Estimated by a model fitted to DFT

ML-predicted r2SCAN+rVV10 predicts that P4/mmm TiAl(101) on I41/amd BaCu2O2(100) (remark: this method failed a lab check: work of separation) has a work of separation of 2.1 J/m².
ML-predicted r2SCAN+rVV10 predicts that P63/mmc Ta2GaC(0001) on P63/mcm Hf5Ge3(10-11) has a work of separation of 3.86 J/m².
ML-predicted r2SCAN+rVV10 predicts that Fm-3m ScN(100) on R-3m BaNiF6(10-10) has a work of separation of 1.62 J/m².
ML-predicted r2SCAN+rVV10 gives Rb$_2$S$_3$ (100) [Cmc2$_1$] covered by MgSc$_2$S$_4$ (110) [Fd$\bar{3}$m] a work of separation of 0.81 J/m².
ML-predicted r2SCAN+rVV10 gives LaGaO$_3$ (110) [Pnma] covered by SrGa$_4$O$_7$ (100) [C2/c] a work of separation of 2.23 J/m².
ML-predicted r2SCAN+rVV10 predicts that V(110) on TaN-ended TaN(10−11) (tungsten carbide structure) (remark: this method has passed no lab check, and failed one on pairs that react) has a work of separation of 4.95 J/m².
ML-predicted r2SCAN+rVV10 gives a film of La (111) on ZrO2-terminated BaZrO$_3$ (001) (remark: this method failed a lab check: a work of adhesion's change between two substrates) a work of separation of 1.67 J/m².
ML-predicted r2SCAN+rVV10 predicts that P6/mmm ThNi2(0001) on I4/mmm La2O2Te(101) (remark: this method failed a lab check: work of separation) has a work of separation of 1.24 J/m².